monolayer Sb2Te3 on NiAl(110) | ML-r2SCAN+rVV10 with HSE06 band edges (remark: this method failed a lab check) | electron barrier -0.26 eV
Ni(110)/1L-phosphorene | ML-r2SCAN+rVV10 with HSE06 band edges (remark: this method failed a lab check) | electron barrier 0.70 eV
Ni(100)/1L-α-In2Se3 (tetrahedral In down) | ML-r2SCAN+rVV10 with HSE06 band edges (remark: this method failed a lab check) | electron barrier 0.23 eV
Mo(111)/1L-PtTe2 | ML-r2SCAN+rVV10 with HSE06 band edges (remark: this method failed a lab check) | electron barrier 1.14 eV
monolayer h-BN on NbSe2 | ML-r2SCAN+rVV10 with HSE06 band edges (remark: this method failed a lab check) | electron barrier 3.99 eV
NiSi2(110)/1L-MoTe2 | ML-r2SCAN+rVV10 with HSE06 band edges (remark: this method failed a lab check) | electron barrier 0.81 eV
VTe2/1L-PdSe2 | ML-r2SCAN+rVV10 with HSE06 band edges (remark: this method failed a lab check) | electron barrier 1.18 eV
monolayer ZrSe2 on AuIn2(111) | ML-r2SCAN+rVV10 with HSE06 band edges (remark: this method failed a lab check) | electron barrier 0.24 eV
NbSe2/1L-PtSe2 | ML-r2SCAN+rVV10 with HSE06 band edges (remark: this method failed a lab check) | electron barrier 1.34 eV
TaN(110)/1L-Bi2Se3 | ML-r2SCAN+rVV10 with HSE06 band edges (remark: this method failed a lab check) | electron barrier -0.52 eV
Ir(100)/1L-Bi2Te3 | ML-r2SCAN+rVV10 with HSE06 band edges (remark: this method failed a lab check) | electron barrier -0.50 eV
Co(10-10)/1L-h-BN | ML-r2SCAN+rVV10 with HSE06 band edges (remark: this method failed a lab check) | electron barrier 2.43 eV
Ir(110)/1L-BiOBr | ML-r2SCAN+rVV10 with HSE06 band edges (remark: this method failed a lab check) | electron barrier -0.42 eV
monolayer MoS2 on TaN(110) | ML-r2SCAN+rVV10 with HSE06 band edges (remark: this method failed a lab check) | electron barrier 0.54 eV
monolayer SnS on graphite | ML-r2SCAN+rVV10 with HSE06 band edges (remark: this method failed a lab check) | electron barrier 1.65 eV